Machine-learning estimates for materials that may not exist (not first-principles results).

With ML-r²SCAN with HSE06 band edges, we obtain for an Al dopant on a Ni site (Al_Ni) in YScNi2Bi2 in Pm, no. 6 (under the most favorable growth conditions for the defect) (remark: further charges may be stable) a formation energy (EF = Eg/2) of 2.02 eV. With an ML model of the study of a defect (r²SCAN, against HSE06's band edges), we obtain for a Ga dopant on a Si site (Ga_Si) in SiC in P63mc, no. 186 (remark: further charges may be stable) a defect formation energy E_f (EF at midgap, most favorable chemical potentials) of 1.18 eV. With ML-r²SCAN with HSE06 band edges, we obtain for the F vacancy (V_F) in KHfF5 in Immm, no. 71 (under the most favorable growth conditions for the defect) (remark: further charges may be stable) a formation energy (EF = Eg/2) of -1.61 eV. With an ML model of the study of a defect (r²SCAN, against HSE06's band edges), we obtain for a Mn dopant on a Ti site (Mn_Ti) in Sr4TiO6 in Cc, no. 9 (remark: further charges may be stable) a defect formation energy E_f (EF at midgap, most favorable chemical potentials) of -0.09 eV. With ML-r²SCAN with HSE06 band edges, we obtain for the O vacancy (V_O) in MgRh2O4 in Fd-3m, no. 227 (under the most favorable growth conditions for the defect) (remark: further charges may be stable) a formation energy (EF = Eg/2) of 2.02 eV. Calculations on the N vacancy (V_N) in Zn2TiNbO5N in P1, no. 1 with an ML model of the study of a defect (r²SCAN, against HSE06's band edges) (remark: further charges may be stable) yield a defect formation energy E_f (EF at midgap, most favorable chemical potentials) of 0.69 eV. Calculations on the Br vacancy (V_Br) in C10H7BrN2O2 in P-1, no. 2 (under the most favorable growth conditions for the defect) with ML-r²SCAN with HSE06 band edges (remark: further charges may be stable) yield a formation energy (EF = Eg/2) of 1.54 eV. With ML-r²SCAN with HSE06 band edges, we obtain for the S vacancy (V_S) in Rh2In4S9 in P-3c1, no. 165 (under the most favorable growth conditions for the defect) (remark: further charges may be stable) a formation energy (EF = Eg/2) of 1.29 eV. With an ML model of the study of a defect (r²SCAN, against HSE06's band edges, with one trapped carrier's self-interaction removed), we obtain for a Li dopant on a Sr site (Li_Sr) in Sr2AlNbO6 in Fm-3m, no. 225 (remark: further charges may be stable) a defect formation energy E_f (EF at midgap, most favorable chemical potentials) of 0.95 eV. With ML-r²SCAN with HSE06 band edges, we obtain for the Sb vacancy (V_Sb) in K2NaAlSb2 in Ibam, no. 72 (under the most favorable growth conditions for the defect) (remark: further charges may be stable) a formation energy (EF = Eg/2) of 1.60 eV. Calculations on a F dopant on an O site (F_O) in V2O5 in Pmmn, no. 59 (under the most favorable growth conditions for the defect) with ML-r²SCAN+rVV10 with HSE06 band edges (remark: further charges may be stable) yield a formation energy (EF = Eg/2) of -0.51 eV. Calculations on a Cl dopant on a N site (Cl_N) in MgB9N in R-3m, no. 166 (under the most favorable growth conditions for the defect) with ML-r²SCAN with HSE06 band edges (remark: further charges may be stable) yield a formation energy (EF = Eg/2) of 2.80 eV. Calculations on N on Se's site in PtSnSe in Pca21 (in the growth that favours it most) with ML-r²SCAN with HSE06 band edges (remark: further charges may be stable) yield a formation energy (EF = Eg/2) of 4.27 eV. With an ML model of the study of a defect (r²SCAN, against HSE06's band edges, with one trapped carrier's self-interaction removed), we obtain for a Li dopant on a Be site (Li_Be) in Be8Po7S in P21/c, no. 14 (remark: further charges may be stable) a defect formation energy E_f (EF at midgap, most favorable chemical potentials) of -0.20 eV. Calculations on interstitial F (F_i) in Zn4Se3S in R3m, no. 160 with an ML model of the study of a defect (r²SCAN, against HSE06's band edges) (remark: further charges may be stable) yield a defect formation energy E_f (EF at midgap, most favorable chemical potentials) of 0.64 eV. With an ML model of the study of a defect (r²SCAN, against HSE06's band edges), we obtain for a Fe dopant on a Mg site (Fe_Mg) in MgZnO2 in Pna21, no. 33 (remark: further charges may be stable) a defect formation energy E_f (EF at midgap, most favorable chemical potentials) of -0.43 eV. Calculations on a Mg dopant on an Y site (Mg_Y) in YSc3O6 in P21/m, no. 11 (under the most favorable growth conditions for the defect) with ML-r²SCAN with HSE06 band edges (remark: further charges may be stable) yield a formation energy (EF = Eg/2) of 0.68 eV. With ML-r²SCAN+rVV10 with HSE06 band edges, we obtain for a Be dopant on an Al site (Be_Al) in defect chalcopyrite ZnAl2Te4 (under the most favorable growth conditions for the defect) (remark: further charges may be stable) a formation energy (EF = Eg/2) of 0.01 eV. Calculations on a Cr dopant on an In site (Cr_In) in perovskite BiInO3 in Pna21, no. 33 (under the most favorable growth conditions for the defect) with ML-r²SCAN with HSE06 band edges (remark: further charges may be stable) yield a formation energy (EF = Eg/2) of 0.94 eV. Calculations on interstitial H (H_i) in TcGaGe in Cmcm, no. 63 with an ML model of the study of a defect (r²SCAN, against HSE06's band edges) (remark: further charges may be stable) yield a defect formation energy E_f (EF at midgap, most favorable chemical potentials) of 1.78 eV. With ML-r²SCAN with HSE06 band edges, we obtain for a Be dopant on an Al site (Be_Al) in AgAl3As2Se2 in P-4m2, no. 115 (under the most favorable growth conditions for the defect) (remark: further charges may be stable) a formation energy (EF = Eg/2) of 0.36 eV. Calculations on a Co dopant on an Al site (Co_Al) in La2AuAlSe5 in Cmc21, no. 36 (under the most favorable growth conditions for the defect) with ML-r²SCAN+rVV10 with HSE06 band edges (remark: further charges may be stable) yield a formation energy (EF = Eg/2) of 0.30 eV. With an ML model of the study of a defect (r²SCAN+rVV10, against HSE06's band edges), we obtain for interstitial Pd (Pd_i) in In7AlSb8 in F-43m, no. 216 (remark: further charges may be stable) a defect formation energy E_f (EF at midgap, most favorable chemical potentials) of 1.63 eV. Calculations on interstitial Cl in BeAl2SiO6 in Pnma with an ML model of the study of a defect (r²SCAN+rVV10, against HSE06's band edges) (remark: further charges may be stable) yield a defect formation energy E_f (EF at midgap, most favorable chemical potentials) of 8.67 eV.